ML-r2SCAN+rVV10 gives Al6IrO12 (R-3) an estimated hydrostatic deformation potential of the lowest direct gap (dE/d ln V) of 0.55 eV.

ML-r2SCAN gives MgP7 (P2_1/c) an estimated hydrostatic deformation potential of the lowest direct gap (dE/d ln V) of 1.46 eV.

ML-r2SCAN+rVV10 predicts that C14H8AgN5 (C2/c) has an estimated hydrostatic deformation potential of the lowest direct gap (dE/d ln V) of 1.46 eV.

ML-r2SCAN predicts that Mg2C (Fm-3m) has an estimated hydrostatic deformation potential of the lowest direct gap (dE/d ln V) of -1.95 eV.

ML-r2SCAN predicts that Sr2ZnTeO6 (R-3) has an estimated hydrostatic deformation potential of the lowest direct gap (dE/d ln V) of -7.19 eV.

ML-r2SCAN gives Ca3O2(VO4) (Cmc2_1) an estimated hydrostatic deformation potential of the lowest direct gap (dE/d ln V) of 0.85 eV.

ML-r2SCAN+U gives Ba2NiSn2O7 (P1) an estimated hydrostatic deformation potential of the lowest direct gap (dE/d ln V) of -1.43 eV.

ML-r2SCAN+rVV10 gives potassium lanthanum sulfide (R-3m) an estimated hydrostatic deformation potential of the lowest direct gap (dE/d ln V) of 1.88 eV.

ML-r2SCAN+rVV10 gives Tl4GeSiS6 (P1) an estimated hydrostatic deformation potential of the lowest direct gap (dE/d ln V) of 2.54 eV.

ML-r2SCAN gives Nb2O5 (C2/m) an estimated hydrostatic deformation potential of the lowest direct gap (dE/d ln V) of 0.29 eV.

ML-r2SCAN+rVV10 gives Sr2ZnSnSe5 (Cmc2_1) an estimated hydrostatic deformation potential of the lowest direct gap (dE/d ln V) of 0.53 eV.

ML-r2SCAN+rVV10 predicts that NaTeC2O8 (C2/m) has an estimated hydrostatic deformation potential of the lowest direct gap (dE/d ln V) of 0.22 eV.

ML-r2SCAN+U predicts that NiCoCr4O8 (I-4m2) has an estimated hydrostatic deformation potential of the lowest direct gap (dE/d ln V) of 0.67 eV.

ML-r2SCAN gives Sc3InTe6 (R3) an estimated hydrostatic deformation potential of the lowest direct gap (dE/d ln V) of 0.52 eV.

ML-r2SCAN predicts that Cu2MgGeSe4 (I-4) has an estimated hydrostatic deformation potential of the lowest direct gap (dE/d ln V) of -3.72 eV.

ML-r2SCAN predicts that Ag4HgSi2S7 (Cc) has an estimated hydrostatic deformation potential of the lowest direct gap (dE/d ln V) of -2.20 eV.

ML-r2SCAN predicts that Ca3Ti2O7 (P6_3/mmc) has an estimated hydrostatic deformation potential of the lowest direct gap (dE/d ln V) of -1.19 eV.

ML-r2SCAN predicts that NdZr3F15 (R3m) (remark: 4f levels left out) has an estimated hydrostatic deformation potential of the lowest direct gap (dE/d ln V) of -4.29 eV.

ML-r2SCAN gives MgCd2S3 (Imm2) an estimated hydrostatic deformation potential of the lowest direct gap (dE/d ln V) of -3.04 eV.

ML-r2SCAN predicts that Na2TaNbO6 (Amm2) has an estimated hydrostatic deformation potential of the lowest direct gap (dE/d ln V) of -0.14 eV.

ML-r2SCAN+rVV10 predicts that Ra6Sb2PN (P2_1/c) has an estimated hydrostatic deformation potential of the lowest direct gap (dE/d ln V) of -0.59 eV.

ML-r2SCAN+rVV10 predicts that silver difluoride (Pbcn) has an estimated hydrostatic deformation potential of the lowest direct gap (dE/d ln V) of 0.67 eV.

ML-r2SCAN gives Li3GeSb3Te7 (P3m1) an estimated hydrostatic deformation potential of the lowest direct gap (dE/d ln V) of 1.53 eV.

ML-r2SCAN+rVV10 gives Cs2LiCaBr5 (Cmc2_1) an estimated hydrostatic deformation potential of the lowest direct gap (dE/d ln V) of -0.80 eV.

ML-r2SCAN+rVV10 gives Bi3AsN9Cl6O (P2_12_12) an estimated hydrostatic deformation potential of the lowest direct gap (dE/d ln V) of 0.57 eV.

ML-r2SCAN predicts that B2HfO5 (C2/c) has an estimated hydrostatic deformation potential of the lowest direct gap (dE/d ln V) of -1.70 eV.

ML-r2SCAN+U predicts that Mn7(HPO4)4(PO4)2 (P1) has an estimated hydrostatic deformation potential of the lowest direct gap (dE/d ln V) of -0.27 eV.

ML-r2SCAN gives Ba5In2P6 (Pbam) an estimated hydrostatic deformation potential of the lowest direct gap (dE/d ln V) of -0.48 eV.

ML-r2SCAN+rVV10 gives ordered Bi2S1.5Se1.5 (Cm) an estimated hydrostatic deformation potential of the lowest direct gap (dE/d ln V) of 3.17 eV.

ML-r2SCAN predicts that Sm2CuIrO6 (P-1) (remark: 4f levels left out) has an estimated hydrostatic deformation potential of the lowest direct gap (dE/d ln V) of 0.53 eV.

ML-r2SCAN+U gives NiVAsO6 (P-31c) an estimated hydrostatic deformation potential of the lowest direct gap (dE/d ln V) of 1.51 eV.

ML-r2SCAN+U gives MnLuF5 (C2/c) an estimated hydrostatic deformation potential of the lowest direct gap (dE/d ln V) of 1.50 eV.